Machine-learning estimates, not calculations

We ran ML-estimated HSE06 hybrid DFT on Co migration by the vacancy mechanism in SiC (F-43m) (3C, on Si's site, paired with a vacancy of Si, charge 0) and found that its migration barrier is 4.72 eV. We ran ML-HSE06 hybrid DFT on the (Hf_Zr + Al_Hf) complex in ordered Hf₀.₅Zr₀.₅O₂ (No. 7) (an ordered alloy) and found that its pair binding energy (positive means attraction) for Al_Hf⁺ + Hf_Zr⁰ ⇌ (Al_Hf–Hf_Zr)⁺ is 0.2 eV. When Cu on Al's site next to Mg on Al's site in α-Al2O3 (R-3c) is calculated with ML-estimated HSE06 hybrid DFT (remark: shallow levels aren't counted), the charge-state transition level (-/2-) referenced to the VBM is 2 eV. We ran ML-predicted r2SCAN meta-GGA on vanadium migration by the interstitial mechanism in ZrO2 (P42/nmc) (tetragonal, charge +2) and found that its migration barrier is 2.29 eV. When the (S_O + N_O) complex in wurtzite BeO (No. 186) is calculated with ML-estimated HSE06 hybrid DFT, the pair binding energy (positive means attraction) for EF at the CBM is -0.72 eV. When F migration by the vacancy mechanism in CoSi2 (Fm-3m) (fluorite-type, on Si's site, paired with a vacancy of Si) is calculated with ML-estimated r2SCAN meta-GGA, the migration barrier is 1.77 eV. We ran ML-HSE06 hybrid DFT on C on Mo's site next to Te on S's site in 2H-MoS2 (P63/mmc) and found that its pair binding energy (positive means attraction) for EF at midgap is 0.75 eV. We ran estimated r2SCAN meta-GGA on migration of the S_As–V_As pair in AlAs (q = 0) and found that its migration barrier is 2.52 eV. We ran estimated HSE06 hybrid DFT on the (Hᵢ + Br_O) complex in low quartz (SiO₂) (remark: shallow levels aren't counted) and found that its charge-state transition level (0/2-) referenced to the VBM is 7.28 eV. We ran ML-predicted HSE06 hybrid DFT on the (Mo_Zn + C_O) complex in ZnO and found that its pair binding energy (positive means attraction) for C_O⁻ + Mo_Zn⁺ ⇌ (C_O–Mo_Zn)⁰ is 1.79 eV. We ran estimated HSE06 hybrid DFT on the (Na_Ga + C_Sb) complex in GaSb (remark: shallow levels aren't counted) and found that its charge-state transition level (-/2-) referenced to the VBM is 0.23 eV. We ran estimated HSE06 hybrid DFT on Cd on Hf's site next to La on Hf's site in monoclinic HfO2 (P21/c) and found that its pair binding energy (positive means attraction) for Cd_Hf⁰ + La_Hf⁰ ⇌ (Cd_Hf–La_Hf)⁰ is 1.1 eV. When migration of the C interstitial in bixbyite In₂O₃ (q = +4) is calculated with estimated HSE06 hybrid DFT, the migration barrier is 1.69 eV. When the (Feᵢ + Crᵢ) complex in Si is calculated with ML-HSE06 hybrid DFT, the pair binding energy (positive means attraction) for Crᵢ⁰ + Feᵢ⁰ ⇌ (Crᵢ–Feᵢ)⁰ is 0.56 eV. We ran surrogate HSE06 hybrid DFT on the (P_Al + As_N) complex in AlN (remark: shallow levels aren't counted) and found that its charge-state transition level (0/2-) referenced to the VBM is 4.86 eV. When W on Sn's site next to Y on Sn's site in rutile SnO2 (P42/mnm) is calculated with estimated HSE06 hybrid DFT (remark: shallow levels aren't counted), the charge-state transition level (2+/+) referenced to the VBM is 0.01 eV. When the (Zn_Sn + Lu_Sn) complex in α-SnO is calculated with ML-estimated HSE06 hybrid DFT (remark: shallow levels aren't counted), the charge-state transition level (0/-) under the CBM is 0.51 eV. When the (Zn_Y + Li_Y) complex in cubic Y₂O₃ (No. 206) is calculated with surrogate HSE06 hybrid DFT, the pair binding energy (positive means attraction) for EF at midgap is -0.21 eV. We ran estimated HSE06 hybrid DFT on the (Liᵢ + Al_Si) complex in beta-Si₃N₄ and found that its pair binding energy (positive means attraction) for Al_Si⁻ + Liᵢ⁺ ⇌ (Al_Si–Liᵢ)⁰ is 0.77 eV. We ran estimated HSE06 hybrid DFT on the (Hᵢ + La_Ga) complex in monoclinic Ga₂O₃ and found that its pair binding energy (positive means attraction) for La_Ga⁰ + Hᵢ⁺ ⇌ (La_Ga–Hᵢ)⁺ is 0.18 eV. We ran surrogate HSE06 hybrid DFT on the (Hᵢ + Be_La) complex in rhombohedral perovskite LaAlO₃ and found that its pair binding energy (positive means attraction) for Be_La⁻ + Hᵢ⁻ ⇌ (Be_La–Hᵢ)²⁻ is 1.14 eV. When the (Sn_Zn + As_O) complex in InGaZnO₄ (No. 10) (an ordered alloy) is calculated with estimated HSE06 hybrid DFT, the pair binding energy (positive means attraction) for As_O⁵⁺ + Sn_Zn²⁺ ⇌ (As_O–Sn_Zn)⁷⁺ is -2.76 eV. We ran estimated r2SCAN meta-GGA on migration of the W interstitial in garnet Y₃Al₅O₁₂ (q = +6) and found that its migration barrier is 2.28 eV. When C on O's site next to In on Ge's site in rutile GeO2 (P42/mnm) is calculated with ML-predicted HSE06 hybrid DFT, the pair binding energy (positive means attraction) for C_O⁴⁺ + In_Ge⁻ ⇌ (C_O–In_Ge)³⁺ is 2.27 eV.